Estimates from a network trained on simulations for real and hypothetical materials (not first-principles results):

According to ML-r²SCAN, Fe3As9Si (#194) has a Curie Weiss temperature of -23 K.